Estimates, from a fitted model

Columns: ML-estimated thermal conductivity λ [W/(m K)]; ML-estimated elastic modulus E [GPa]; ML-estimated formation enthalpy [eV/at.]; ML-estimated incompressibility [GPa]
In₂BCrO₆ (P2₁/c): 4.45, 210, -2.21, 190
KNa₂Ag₃P₂S₈: 0.53, 37, -0.69, 35
HoK3O15Si6: 1.92, 90, -3.12, 58
Ge₀.₉Si₀.₁Se: 1.17, 42, -0.29, 33
Ce₂Ir₂O₇: 4.29, 190, -2.34, 200
GeCu₆O₈: 3.71, 90, -0.95, 120
La₃Y₆HO₁₃: 2.16, 160, -3.70, 130
Ag3NbS3.95Se0.05 (P-43m): 1.08, 30, -0.53, 26
Zn₀.₀₂In₁.₉₈O₃: 10.3, 170, -1.91, 180
Zn₀.₈Mg₀.₂Se: 4.39, 67, -0.99, 61
Yb₁.₁₉Sc₀.₈₁Si₂O₇: 4.43, 200, -3.51, 160
Cu₂As₈S₃Br₂: 1.16, 33, -0.22, 25
SbRuN: 13.8, 260, -0.02, 170
Zn₃Cu₂F₁₀: 3.14, 90, -2.33, 90
YSeI: 2.30, 35, -1.93, 23
Al0.15In0.85As: 6.7, 74, -0.34, 62
NaYCl4O12: 1.38, 31, -0.72, 24
Tl₆Si₄S₁₁: 0.74, 24, -0.69, 22
Mn3WN4 (I-42m): 13.5, 180, -0.51, 150
Ce₂.₉₇Nd₀.₀₃ZrSb₅: 3.10, 100, -1.15, 69
Li₂Ni₃P₂H₂O₁₀: 3.56, 130, -1.98, 90
TaSnPt: 8.8, 150, -0.42, 170
Mg₂Ge₀.₁₅Si₀.₈₅: 4.33, 110, -0.25, 55
CuI₂: 1.48, 23, -0.23, 18